Machine-learning estimates (not first-principles results):

ML-r2SCAN+rVV10 with HSE06 band edges predicts that C2 BaTi2O5(001) on R-3m GeSb2Te4(0001) has a valence band offset (BaTi$_{2}$O$_{5}$ relative to GeSb$_{2}$Te$_{4}$) of -1.2 eV.

ML-r2SCAN predicts that the (103) face of V$_{4}$ZnTePb$_{5}$S$_{12}$ (P2$_{1}$, No. 4) has an adsorption energy E$_{ads}$ of N at the r2SCAN level of 0.7 eV.

ML-r2SCAN with HSE06's shift gives Pb$_{0.87}$Ba$_{0.13}$O glass (remark: a learned potential made the glass; this method failed a lab check) an estimated Tauc gap of 2.5 eV.

ML-r2SCAN predicts that SrMnSbF (P4/nmm, No. 129) has an electron band mass of 2.6 m_e.

ML-PBEsol predicts that Ti$_{3}$GeO$_{8}$ (P2, No. 3) has a formation energy per atom of -2.8 eV/atom.

ML-r2SCAN gives the Ta$_{5}$As$_{4}$/zinc oxide (10-10) contact an interface energy of 0.2 J/m2.

an ML model of a dielectric-dependent hybrid with spin–orbit coupling gives a lanthanum yttrium oxide/Bi$_{0.5}$La$_{0.5}$LuO$_{3}$ heterostructure, pseudomorphic on KNbO$_{3}$(001) (remark: this method failed a lab check) a valence band offset (LaYO$_{3}$ relative to La$_{0.5}$Bi$_{0.5}$LuO$_{3}$) of -0.9 eV.

ML-r2SCAN predicts that SrO2 (C2/c) has a static dielectric constant ε$_{0}$ of 9.

ML-r2SCAN gives C$_{10}$Fe$_{69}$Si$_{21}$ glass (remark: a learned potential made the glass) a formation energy per atom of 0.0 eV/atom.

ML-r2SCAN predicts that La2AuGe2 (C2/m) has a plasma energy of 1.9 eV.

ML-r2SCAN predicts that Cu$_{2}$CdGeTe$_{3}$Se (Cm, No. 8) has a mean κ$_{lat}$ at room temperature with no phonon–isotope scattering (r2SCAN phonon BTE) of 4 W m-1 K-1.

ML-r2SCAN with HSE06's shift predicts that amorphous In8Sb8Te84 (remark: a learned potential made the glass; this method failed a lab check) has an estimated Tauc gap of 0.6 eV.